Co₂LaSb₅Sn₄ [I4/m] by ML-HSE -> estimated energy band gap 0.00 eV
InO₁₂P₄Ti [C2] by ML-HSE -> estimated energy band gap 3.22 eV
F₁₄Fe₅Li₂Pd [Pnnm] by ML-HSE -> estimated energy band gap 1.77 eV
AsBrS₂Zn₄ [I-42m] by ML-DD-r²SCANH with spin-orbit coupling -> estimated energy band gap 2.82 eV
InSbTeZn [R3m] by ML-DD-RSH-CAM with spin-orbit coupling -> estimated energy band gap 0.91 eV
CsPRu2Pb4F22 [C2/m] by ML-HSE -> estimated energy band gap 2.61 eV
Ac₂Sb₅Se₂₀Y₃ [P-42₁m] by ML-HSE -> estimated energy band gap 1.49 eV
Cl₃CoRb [P2₁2₁2₁] by ML-HSE -> estimated energy band gap 4.48 eV
CoGa₃Ge₃H₄Na₄O₁₂ [P-43n] by ML-HSE -> estimated energy band gap 4.43 eV
ordered TlSi₀.₅Ge₀.₅AgO₃ [Cmc2₁] by ML-HSEsol -> estimated energy band gap 2.59 eV
Ca₂CuIrO₆ [C2/m] by ML-HSE -> estimated energy band gap 1.49 eV
CsO₃Pa [Fd-3m] by ML-HSE -> estimated energy band gap 4.85 eV
O₆PuSrZn [Cm] by ML-HSE -> estimated energy band gap 2.53 eV
Ca₈S₁₄Sb₄UY₆ [P1] by ML-HSE -> estimated energy band gap 1.01 eV
Cs₂O₃Te [C2/m] by ML-PBE0 -> estimated energy band gap 5.58 eV
Cu₂GeKS₄ [Ama2] by ML-DD-RSH-CAM with spin-orbit coupling -> estimated energy band gap 1.94 eV